Estimates from a network trained on simulations for known or invented materials.

[ML-r2SCAN] NaCaFeF6 [P-31c], (10-12) surface: surface energy = 0.52 J/m2
[ML-r2SCAN] AgV7Cu2Te2(0001) surface [P-3m1, trigonal]: work function = 4.30 eV
[ML-r2SCAN] Ca10(PO4)6Te [P-3, trigonal]: bulk modulus = 87 GPa
[ML-r2SCAN with HSE06 band edges] NbO(AsO4) [P4/n, tetragonal], W_Nb (remark: further charges may be stable): transition level above valence band (0/-1) = 3.89 eV
[ML-r2SCAN+rVV10] Cu2In2AuS3(30-1) surface [C2, monoclinic]: surface energy = 0.58 J/m2
[ML-HSE06] LaGaSe2 [Pm, monoclinic]: formation energy = -1.58 eV/atom
[ML-r2SCAN] Sr2AlO3F [P4/nmm, tetragonal]: predicted band gap = 4.21 eV
[ML-r2SCAN] Li7NpO6(10-14) surface [R3, rhombohedral]: ionization energy = 3.04 eV